Properties predicted by machine learning for real and hypothetical materials (not first-principles results)

With ML-r2SCAN+rVV10, we obtain for the (100) surface of Ag2GeSnS2Se2 in C2 a valence band maximum below the vacuum level of 5.21 eV.

Calculations on a-Sn–Te–Se (15 at.% Sn, 70 at.% Te and 15 at.% Se) with ML-r2SCAN+rVV10 (remark: a learned potential made the glass) yield a formation energy relative to the pure elements of 0.01 eV atom⁻¹.

With ML-r2SCAN with HSE06 band edges, we obtain for Pb on Sr's site in Sr2Pb3O8 in C2/m (remark: further charges may be stable) a trap level Et − Ev (+/0) of 1.40 eV.

With ML-r2SCAN+rVV10, we obtain for TiAlN2(001) [rock salt (100)] on BaO(100) (remark: this method failed a lab check) an ideal work of separation (W_sep) of 1.37 J/m².

Calculations on the (10-11) surface of MnCr2O8 (manganese chromium oxide) in P-3, trigonal with ML-RPBE yield a RPBE-calculated adsorption energy E_ads for CO of -0.21 eV.

With ML-DFT (r2SCAN), we obtain for SbBr3 (antimony(III) bromide) in Pnma, orthorhombic an electronic part of the relative permittivity at the r²SCAN level of 4.30.

Calculations on a-TaSiAlOx (Ta:Si:Al = 44:33:23) with ML-r2SCAN+rVV10 (remark: a learned potential made the glass) yield a formation energy relative to the pure elements of -3.02 eV atom⁻¹.

With ML-HSE06+SOC, we obtain for ZnO/Al0.75Ga0.25N on GaN(0001) (remark: this method failed a lab check) a conduction band offset ΔEc (positive if lower in ZnO) of 1.31 eV.

Calculations on the (021) surface of Co(AsF6)2 in P-1 with ML-r2SCAN+U yield a surface formation energy of 0.22 J/m².

With ML-DFT (r2SCAN), we obtain for Mg2ZnOS2 in Cmc21, orthorhombic an ε(0) of 7.4.

With ML-r2SCAN+rVV10, we obtain for the (111) surface of Na2NiBr4 in Pbam a valence band maximum below the vacuum level of 6.20 eV.

Calculations on the BaF2(111)/hexagonal GaN(11-20) heterojunction with ML-r2SCAN+rVV10 with HSE06 band edges yield a valence band offset ΔEv (positive if lower in GaN) of -4.12 eV.

Calculations on a neutral nitrogen monovacancy (V_{N}) in ordered Zr0.8Ti0.2N in I4/m, tetragonal (under nitrogen-rich conditions) with ML-DFT (r2SCAN) yield a formation energy of 3.35 eV.

With ML-r2SCAN with HSE06 band edges, we obtain for an oxygen self-interstitial (O_{i}) in CaReO3 (calcium rhenium oxide) in Pnma, orthorhombic (at the defect's most favorable μ limit) (remark: further charges may be stable) an energy of defect formation with the Fermi level at the gap centre of 2.66 eV.

Calculations on Pu3Ta3Fe2N8 (plutonium tantalum iron nitride) in P4/mmm, tetragonal with ML-DFT (r2SCAN) yield an average linear thermal expansion coefficient at 300 K of 7.6 ppm/K.

Calculations on Zr2Mn3SO12 in Pm, monoclinic with ML-r2SCAN+U (remark: without LO-TO splitting) yield a highest phonon wavenumber at q = 0 (without LO–TO splitting) of 1044 cm⁻¹.

With ML-hybrid DFT (HSE06), we obtain for ScRuPOF6 in Aea2, orthorhombic an estimated Eg of 3.05 eV.

Calculations on AlGaAs2(001) contacted by Mg5Ga2 with ML-r2SCAN with HSE06 band edges (remark: this method failed a lab check) yield an n-type Schottky barrier height of 0.79 eV.

With ML-r2SCAN+rVV10, we obtain for the LiTaO3(11−20)/Ce(001) interface (remark: this method failed a lab check) a separation work of 2.05 J/m².

With ML-hybrid DFT (HSE06), we obtain for ErSc2SI7 in P3m1, trigonal (remark: 4f levels left out) an estimated Eg of 2.73 eV.

With ML-r2SCAN+rVV10, we obtain for a-Nb-Ti-O-N (cation ratio Nb:Ti = 75:25, N/(N+O) = 0.5) (remark: a learned potential made the glass) an E-modulus of 134 GPa.

With ML-RPBE, we obtain for the (001) surface of SrSnTe2 (strontium tin telluride) in Pmmn, orthorhombic a RPBE adsorption energy of H of 1.14 eV.

Calculations on Cs10Hf5O2F30 in C2/m, monoclinic with ML-hybrid DFT (HSE06) yield a high-frequency dielectric constant of 2.11.

With ML-DFT (r2SCAN), we obtain for Pd8AuIn2 intermetallic in Cm, monoclinic a shear modulus G of 44.2 GPa.

With ML-DFT (r2SCAN), we obtain for La2RhIr3As4 in R32 a shear modulus G of 55 GPa.

Calculations on AcF3 (actinium trifluoride) in P-3c1, trigonal with ML-r2SCAN0 (remark: without LO-TO splitting) yield a highest phonon wavenumber at q = 0 (without LO–TO splitting) of 412 cm⁻¹.

With ML-DFT (r2SCAN), we obtain for amorphous Y61Si22Co9Ir8 (remark: a learned potential made the glass) a density of 5.47 g/cm³.

With ML-DFT (r2SCAN), we obtain for an isolated Al impurity in Ti (titanium) in P63/mmc, hexagonal a ΔH_sol (elemental solute reference) of -1.01 eV.

Calculations on CuAl2(101) on top of BeS(110) with ML-r2SCAN+rVV10 with HSE06 band edges (remark: this method failed a lab check) yield an n-type Schottky barrier height of 1.47 eV.

Calculations on ZnZr6N4 (zinc zirconium nitride) in P63/mmc, hexagonal with ML-r2SCAN, from the Fermi surface yield a direction-averaged plasma frequency of 2.84 eV.

With ML-DFT (r2SCAN), we obtain for the (001) surface of ScVAs (scandium vanadium arsenide) in Pnma, orthorhombic a work function of 3.36 eV.

With ML-r2SCAN+rVV10, we obtain for a-AlSiZrOx (Al:Si:Zr = 67:30:3) (remark: a learned potential made the glass) a density of 2.95 g/cm³.